Machine-learning estimates, not calculations

At the surrogate r²SCAN+rVV10 level, CuAl$_{2}$(211) on top of TiSb$_{2}$(110) shows an interface separation energy of 1.87 J/m².